Estimates for ideal, clean interfaces

monoclinic MgGeO3(11-1) with a rock-salt NiO(100) overlayer | ML-estimated r²SCAN+rVV10 | work of separation: 1.14 J/m²
cubic CaS(100) with an antifluorite K2Te(111) overlayer | ML-estimated r²SCAN+rVV10 | work of separation: 0.23 J/m²
Pd(111)/Al-terminated AlB2(0001) (aluminium diboride structure) interface | ML-estimated r²SCAN+rVV10 (remark: this method has passed no lab check, and failed one on pairs that react) | work of separation: 4.88 J/m²
P6/mmm YGa2(0001) on Fm-3m GeTe(111) | ML-estimated r²SCAN+rVV10 (remark: this method failed a lab check: work of separation) | work of separation: 2.01 J/m²
loellingite FeAs2(101) with a cubic SrCl2(111) overlayer | ML-estimated r²SCAN+rVV10 | work of separation: 0.36 J/m²
orthorhombic MoO3(100) with a cubic GaP(100) overlayer | ML-estimated r²SCAN+rVV10 | work of separation: 0.87 J/m²
orthorhombic SrGa2Te4(010) with a hexagonal Hf2S(0001) overlayer | ML-estimated r²SCAN+rVV10 (remark: this method failed a lab check: work of separation) | work of separation: 1.67 J/m²
hexagonal TaSi2(10-11) with a hexagonal Re(0001) overlayer | ML-estimated r²SCAN+rVV10 | work of separation: 4.22 J/m²